1. Pt (Fm-3m), dilute Ge solute: ML-DFT (r2SCAN) solution energy relative to the elemental solute -0.72 eV
2. glassy Si–Sr–B–O (27.4 at.% Si, 5 at.% Sr, 3.2 at.% B and 64.5 at.% O): ML-r2SCAN with HSE06's shift (remark: a learned potential made the glass; this method failed a lab check) estimated Tauc optical gap 6.87 eV
3. amorphous La64Ti27Sb9 oxide: an ML model of a learned potential specific mass 5.53 g cm⁻³
4. Mg6CuIn2 (P-62m): ML-DFT (r2SCAN) modulus of rigidity (G) 24.6 GPa
5. TaSn (Cmcm): ML-DFT (r2SCAN) estimated electronic band gap 0.00 eV
6. Ge6O13 (Cm): ML-r2SCAN+U B0 129 GPa
7. zircon-type neodymium orthovanadate(100): ML-DFT (r2SCAN) (remark: 4f levels left out) VBM depth below vacuum 7.40 eV
8. Hf5Si3 on InP(110): ML-DFT (r2SCAN) interface energy 0.23 J/m2
9. F solute in Cu at 450 K: ML-DFT (r2SCAN) segregation free energy at grain boundaries (ΔF_seg) -0.99 eV
10. Hf3Co3Zn2 (P-421m): ML-DFT (r2SCAN) B0 138 GPa
11. SrCoAl (P4/nmm): ML-DFT (r2SCAN) B0 28.5 GPa
12. glassy Si–La–Sc–Ti–O (15.6 at.% Si, 9.8 at.% La, 8.4 at.% Sc, 2.5 at.% Ti and 63.6 at.% O): ML-DFT (r2SCAN) (remark: a learned potential made the glass) energy of formation per atom -3.36 eV/atom
13. NaF(100) [Fm-3m]/PdS2(001) [Pbca] heterojunction: ML-r2SCAN+rVV10 with HSE06 band edges ΔEv (NaF relative to PdS2) -3.36 eV
14. monolayer PdSe2 supported on Al(100): ML-r2SCAN+rVV10 unrelaxed W_sep 3.68 J/m2
15. Sn(100) bonded to Si-terminated RuSi(111): ML-r2SCAN+rVV10 (remark: this method failed a lab check) reversible work per unit area to separate the interface into two free surfaces 1.74 J/m2
16. HgCdTe2(001) [P-4m2] [zincblende (100)]/MgO(100) [Fm-3m] junction, fit 2: ML-r2SCAN+rVV10 (remark: this method failed a lab check) work per unit area to separate the interface into two free surfaces 0.32 J/m2
17. K6CoS4(11-21) (P63mc): ML-r2SCAN+rVV10 VBM depth below vacuum 2.02 eV
18. Co3GaB(211) (Pm-3m): an ML model of the study of adsorption in HSE06+D4 (starting from r2SCAN's structures) E_ads(O) from HSE06+D4 -0.67 eV
19. ZrNb8Ag2PdAu4 (Cmmm): ML-hybrid DFT (HSE06) estimated electronic band gap 0.00 eV
20. Sr2Pt3Hf5 (Ibam): ML-DFT (r2SCAN) resistivity ρ at 300 K 110 μΩ-cm
21. AuGa2 deposited on GaSb(110): ML-DFT (r2SCAN) interface energy 0.60 J/m2
22. In7GeSe20(20-1) (Cm): ML-r2SCAN+rVV10 specific surface energy 0.19 J/m2
23. FeNiPdPt(110) (I-4m2): ML-DFT (r2SCAN) adsorption energy E_ads of S at the r2SCAN level -1.99 eV
24. Fm-3m HfN(100) on F-43m HoNiSb(100): ML-r2SCAN+rVV10 with HSE06 band edges (remark: this method failed a lab check; 4f levels left out) n-type SBH 0.07 eV